ML estimates for known or invented materials (not simulated directly).

[ML-DFT-HSE06] germanium (Fd-3m, cubic), substitutional zinc dopant (remark: further charges may be stable): donor level (+/0) above Ev = 0.01 eV
[ML-DFT-HSE06] Sc₆SO₁₂ (R-3, rhombohedral), native oxygen interstitial (remark: further charges may be stable): donor level (+/0) above Ev = 0.99 eV
[ML-DFT-HSE06] Na₃AgO₂ (Ibam, orthorhombic), fluorine dopant on an oxygen site (remark: further charges may be stable): donor level (+/0) above Ev = 1.75 eV
[ML-r2SCAN with HSE06 band edges] Al₅C₃N (P6₃/mmc, hexagonal), phosphorus dopant on a carbon site (remark: further charges may be stable): donor level (+/0) above Ev = 2.29 eV
[ML-r2SCAN with HSE06 band edges] AgC3N2H6S (P-1), interstitial N (remark: further charges may be stable): donor level (+/0) above Ev = 1.05 eV
[ML-r2SCAN with HSE06 band edges] LiCaP (P4/nmm, tetragonal), phosphorus-on-lithium antisite (remark: further charges may be stable): donor level (+/0) above Ev = 0.80 eV
[ML-DFT-HSE06] ErCrO4Cl (C2/m), O vacancy (remark: further charges may be stable; 4f levels left out): donor level (+/0) above Ev = 2.44 eV
[ML-DFT-HSE06] LiCa₂AuN₂ (P4₂/mnm, tetragonal), nitrogen-on-calcium antisite (remark: further charges may be stable): donor level (+/0) above Ev = 0.81 eV
[ML-DFT-HSE06] Be₄Te₃S (Pmn2₁, orthorhombic), manganese dopant on a tellurium site (remark: further charges may be stable): donor level (+/0) above Ev = 0.87 eV
[ML-r2SCAN with HSE06 band edges] rubidium metaborate (R-3c, rhombohedral), rubidium vacancy defect (remark: further charges may be stable): donor level (+/0) above Ev = 0.42 eV
[ML-DFT-HSE06] MgZnGe₂P₄ (I-4, tetragonal), phosphorus vacancy defect (remark: further charges may be stable): donor level (+/0) above Ev = 0.60 eV
[ML-r2SCAN with HSE06 band edges] Cu₂SiS₃ (Cmc2₁, orthorhombic), niobium dopant on a silicon site (remark: further charges may be stable): donor level (+/0) above Ev = 0.70 eV
[ML-DD-RSH-CAM] GeBr₂F₂ (C2/c, monoclinic), germanium vacancy defect (remark: further charges may be stable): donor level (+/0) above Ev = 2.61 eV
[ML-r2SCAN+rVV10 with HSE06 band edges] Mg3TeO2 (Cc), Te on Mg's site (remark: further charges may be stable): donor level (+/0) above Ev = 1.15 eV
[ML-DFT-HSE06] CaB₄S₇ (Pmn2₁, orthorhombic), aluminum dopant on a boron site (remark: further charges may be stable): donor level (+/0) above Ev = 0.34 eV
[ML-r2SCAN+rVV10 with HSE06 band edges] Ra₂OTe (P4/nmm, tetragonal), fluorine dopant on an oxygen site (remark: further charges may be stable): donor level (+/0) above Ev = 2.63 eV